Ni-Pd-Co compound Ni2Pd3Co3 in Immm
functional: ML-r2SCAN
minimum plasma frequency: 5.50 eV